Machine-learning estimates, not calculations

With estimated hybrid DFT (HSE06), we obtain for Sn interstitial migration in ZrSiO4 (space group I41/amd, No. 141) (zircon-type, q = 0) a migration barrier of 0.37 eV.

Calculations on vanadium interstitial migration in C (space group Fd-3m, No. 227) (diamond-cubic, q = +2) with ML-predicted DFT (r2SCAN) yield a migration barrier of 2.21 eV.